ML estimates for possibly hypothetical materials.

CaSnF6 (Pc) was studied in ML-r2SCAN, where its polaron mass for electrons equals 2.64 m₀.
the In(101)/N-terminated Ta$_{2}$N(0001) (ε-Fe2N type) interface was studied in ML-r2SCAN+rVV10, where its separation between the metal and substrate slabs equals 2.07 Å.
amorphous S$_{40}$Te$_{26}$Se$_{21}$Si$_{13}$ was studied in ML-r2SCAN+rVV10 (remark: a learned potential made the glass), where its average CN equals 2.3.
Within ML-r2SCAN+SOC, GaAgSiSe$_{4}$ (I$\bar{4}$) is found to have a spin splitting of the valence band of 25.97 meV.
Within ML-r2SCAN and HSE06, Ba3Ca2Mg10Ge3O21 (P21) is found to have a maximum thickness-shear electromechanical coupling coefficient k² of 2.7 %.
CoTh$_{3}$BN$_{3}$ (Cmmm) was studied in ML-r2SCAN, where its modulus of elasticity equals 234 GPa.
Within ML-r2SCAN+rVV10, amorphous Fe$_{69}$Ni$_{26}$H$_{5}$ (2.569 g/cc) (remark: a learned potential made the glass; the potential biases the coordination) is found to have an average CN of 10.1.
Pd$_{3}$FeCdZn$_{3}$Ta$_{5}$ (P4/nmm) was studied in ML-r2SCAN, where its cohesive energy E$_{c}$ equals 4.99 eV per atom.
BiAsS$_{4}$ (I4$_{1}$/a) was studied in ML-r2SCAN, where its ΔE(VB1–VB2) equals 0.007 eV.
Within ML-r2SCAN, Nd$_{3}$AsSe$_{2}$ (Immm) is found to have a −ε′/ε″ (633 nm) of 0.01.
Mn2V2O7 (P-1) was studied in ML-r2SCAN+SOC, where its spin-splitting energy ΔE (CB) equals 0.0 meV.
CuCdSr$_{2}$O$_{4}$ (P6$_{3}$/m) was studied in ML-r2SCAN+SOC, where its spin-splitting strength α in the conduction band equals 0.0000 eV Å.